Calculated results with some random noise added

When La on Hf's site next to Mg on Hf's site in HfO2 in Pca21 is calculated with approximate HSE06, the transition level above valence band (0/-1) is 0.59 eV.